Approximate values: calculated results with some random noise added.

The table lists the approximate r²SCAN shift of the band offsets (AlAs less GaAs) for Sb in place of As at the interface of AlAs on GaAs(001) (0.78×10¹⁴ per cm²) as 0.00 eV.
Q: What is the approximate r²SCAN shift of the band offsets (In0.5Al0.5P less In0.5Ga0.5P) for the O-on-P substitutional defect at the interface of In0.5Al0.5P on (001)-oriented In0.5Ga0.5P (1.55×10¹⁴ per cm²)? A: 0.01 eV.
The shift of the band offsets (GaP less Si) for GaP on Si(001) with C incorporated on Si sites at the interface (1.69×10¹⁴ per cm²), according to approximate r²SCAN, is 0.03 eV.
For a system consisting of the N-on-P substitutional defect at the interface of In0.5Al0.5P on (001)-oriented In0.5Ga0.5P (1.55×10¹⁴ per cm²), the approximate r²SCAN shift of the band offsets (In0.5Al0.5P less In0.5Ga0.5P) is 0.02 eV.
This section concerns the N-on-As substitutional defect at the interface of In0.25Ga0.75As on (001)-oriented GaAs (1.56×10¹⁴ per cm²), whose shift of the band offsets (In0.25Ga0.75As less GaAs) in approximate HSE06 is 0.04 eV.
Next is Ga incorporated on Al or In sites at the In0.5Al0.5As/InP(001) heterojunction interface (1.43×10¹⁴ per cm²), where approximate r²SCAN puts the shift of the band offsets (In0.5Al0.5As less InP) at 0.00 eV.
For GaP on Si(001) with C incorporated on Si sites at the interface (0.84×10¹⁴ per cm²), approximate r²SCAN gives the shift of the band offsets (GaP less Si) as -0.01 eV.
The shift of the band offsets (Si0.75Ge0.25 less Si) obtained with approximate r²SCAN for nitrogen substituted for germanium or silicon at the interface of Si0.75Ge0.25 grown on Si(110) (1.19×10¹⁴ per cm²) (remark: another sort of site lies lower; the alloy is an ordered stand-in) is about -0.02 eV.
Within the approximate HSE06 approximation, the shift of the band offsets (Si0.5Ge0.5 less Si) for carbon substituted for germanium or silicon at the interface of Si0.5Ge0.5 grown on Si(001) (1.69×10¹⁴ per cm²) (remark: the alloy is an ordered stand-in) takes the value about -0.01 eV.
The approximate r²SCAN functional places the shift of the band offsets (InAs less GaSb) for the N-on-Sb substitutional defect at the interface of InAs on (001)-oriented GaSb (0.66×10¹⁴ per cm²) at 0.0 eV.
Method: approximate r²SCAN; property: shift of the band offsets (In0.5Al0.5P less In0.5Ga0.5P); structure: the Sb-on-P substitutional defect at the interface of In0.5Al0.5P on (001)-oriented In0.5Ga0.5P (1.55×10¹⁴ per cm²); value: 0.0 eV.
We report the approximate r²SCAN shift of the band offsets (AlN less GaN) for Fe incorporated on Al or Ga sites at the AlN/GaN(0001) heterojunction interface (2.85×10¹⁴ per cm²) as about -0.1 eV.
The shift of the band offsets (Ge less Si0.25Ge0.75) that approximate r²SCAN assigns to lead replacing germanium or silicon at the interface between the Ge layer and the Si0.25Ge0.75(001) substrate (1.59×10¹⁴ per cm²) (remark: the alloy is an ordered stand-in) is -0.01 eV.
For the shift of the band offsets (In0.25Ga0.75N less GaN) of the P-on-N substitutional defect at the interface of In0.25Ga0.75N on (0001)-oriented GaN (2.85×10¹⁴ per cm²), approximate r²SCAN yields about -0.1 eV.
Evaluating the shift of the band offsets (Ge less Si0.25Ge0.75) for C in place of Ge or Si at the interface of Ge on Si0.25Ge0.75(001) (1.59×10¹⁴ per cm²) (remark: the alloy is an ordered stand-in) with approximate HSE06 gives about -0.01 eV.
With the approximate HSE06 functional, the shift of the band offsets (In0.5Ga0.5P less GaAs) for B in place of Ga or In at the interface of In0.5Ga0.5P on GaAs(001) (1.56×10¹⁴ per cm²) works out to 0.0 eV.
The approximate r²SCAN functional places the shift of the band offsets (In0.5Al0.5As less In0.5Ga0.5As) for the Bi-on-As substitutional defect at the interface of In0.5Al0.5As on (001)-oriented In0.5Ga0.5As (0.72×10¹⁴ per cm²) at 0.0 eV.
Using approximate r²SCAN, we find that the shift of the band offsets (In0.5Al0.5P less In0.5Ga0.5P) for O in place of P at the interface of In0.5Al0.5P on In0.5Ga0.5P(001) (1.55×10¹⁴ per cm²) is 0.0 eV.
